C12H18F4O6 [I-4m2]
functional: ML-r2SCAN+rVV10
electron effective mass: 4.2 m₀

RaZrP2O8 [C2/m]
functional: ML-DFT-r2SCAN
static k value: 11.9

CuZnP2O7 [P-1]
functional: ML-DFT-r2SCAN
high-frequency dielectric constant ε∞: 3.32

Zn0.9375Mg0.0625S0.1875Se0.8125/In0.25Al0.75Sb on GaAs(001)
functional: ML-HSE06+SOC
remark: this method failed a lab check
valence band lineup (Zn0.9375Mg0.0625S0.1875Se0.8125 measured from In0.25Al0.75Sb): -1.98 eV

Sr2Zr7O16 (strontium zirconium oxide) [R-3], v(Sr) defect
functional: ML-r2SCAN with HSE06 band edges
remark: further charges may be stable
(+/0) CTL above the VBM: 1.31 eV

potassium tetrafluoroargentate(II) [P2_1/c]
functional: ML-DFT-r2SCAN
formation enthalpy: -2.31 eV per atom

Sm3Be6Co6Pd3Pt4 [I4mm], (001) surface
functional: an ML model of the study of adsorption in HSE06+D4 (starting from r2SCAN's structures)
ΔE_ads(COOH) at the HSE06-D4 level: -2.09 eV

a-(GeO2)0.74(ZnO)0.26
functional: ML-r2SCAN+rVV10
remark: a learned potential made the glass
energy of formation: -1.69 eV per atom

monolayer GeS on Os(0001)
functional: ML-r2SCAN+rVV10
work of adhesion W_adh for rigid separation: 2.40 J/m2

Hf-Ni-Ga-Bi compound Hf2Ni2GaBi [I-42d]
functional: ML-DFT-r2SCAN
electron effective mass: 0.63 m₀

a-Se70Ag30
functional: ML-r2SCAN+rVV10
remark: a learned potential made the glass
energy of formation: 0.02 eV per atom

Hf3SnO8 [Immm]
functional: ML-HSEsol
formation enthalpy: -3.22 eV per atom

PdSeO4 [Cc]
functional: ML-r2SCAN+rVV10
electron effective mass: 2.32 m₀

BiNiSe (bismuth nickel selenide) [P3m1]
functional: ML-DFT-r2SCAN
resistivity ρ at 300 K: 27.2 uOhm cm

GeSO4 (100) [Pnma]
functional: ML-r2SCAN+rVV10
VBM depth below vacuum: 8.47 eV

Ge15RhS32 [P1]
functional: ML-DFT-HSE06
predicted E_gap: 1.38 eV

Ir2MoCr4Al5Y2 [F-43m]
functional: ML-DFT-r2SCAN
predicted E_gap: 0.00 eV

β-W(110)/ScB2(11-20) interface
functional: ML-r2SCAN+rVV10
remark: this method failed a lab check
work of separation: 5.00 J/m2

SrMo2O4 (strontium molybdenum oxide) [P4/mbm], (210) slab
functional: ML-DFT-r2SCAN
energy of sulfur adsorption with the regularized-restored SCAN (r²SCAN) functional: -2.41 eV

Ir2Al3 [Immm], (013) surface
functional: ML-DFT-r2SCAN
E_vac − EF: 4.47 eV

arsenic trisulfide [P2_1/c], N(S) defect, at the chemical potential limit most favorable to the defect
functional: ML-r2SCAN+rVV10 with HSE06 band edges
remark: further charges may be stable
ΔHf (EF = E_VBM + Eg/2): 2.46 eV

Zn2UO5 (zinc uranium oxide) [C2/c], (11-2) slab, from the bulk band edges
functional: ML-DFT-r2SCAN
VBM depth below vacuum: 6.89 eV

Ta-Pt-Ga compound Ta2Pt9Ga [R-3m]
functional: ML-DFT-r2SCAN
shear elastic modulus: 87 GPa

Co(0001)–LiF(001) interface
functional: ML-r2SCAN+rVV10
remark: this method failed a lab check
work of separation: 0.38 J/m2

GaSr2SiP [P2_1/m], Li(Sr) defect
functional: ML-r2SCAN+rVV10 with HSE06 band edges
remark: further charges may be stable
(0/-) CTL above the VBM: 0.00 eV

In0.125Ga0.875As/Al0.8125Ga0.1875As on GaAs(001)
functional: ML-HSE06+SOC
remark: this method failed a lab check
valence band lineup (In0.125Ga0.875As measured from Al0.8125Ga0.1875As): 0.53 eV

Cd(0001) on Sr-ended SrMoO3(001) (cubic perovskite structure)
functional: ML-r2SCAN+rVV10
remark: this method failed a lab check
work of separation: 0.87 J/m2

a-(SiO2)0.822(Y2O3)0.081(CaO)0.097
functional: ML-r2SCAN+rVV10
remark: a learned potential made the glass
mass density: 2.81 g/cm^3

NbSe2(0001)/MnO2(100) interface
functional: ML-r2SCAN+rVV10
remark: this method failed a lab check
work of separation: 0.38 J/m2

Ia-3 In2O3(110) on P-3m1 SnS2(0001)
functional: ML-r2SCAN+rVV10
remark: this method failed a lab check
work of separation: 0.44 J/m2

Ba2BiV3O11 [P-1], Cl on O's site
functional: ML-r2SCAN with HSE06 band edges
remark: further charges may be stable
(+/0) CTL above the VBM: 2.76 eV

AlGaN2(100) [wurtzite (11-20)]/SiC2N4(110) interface
functional: ML-r2SCAN+rVV10 with HSE06 band edges
valence band lineup (AlGaN2 measured from SiC2N4): 0.51 eV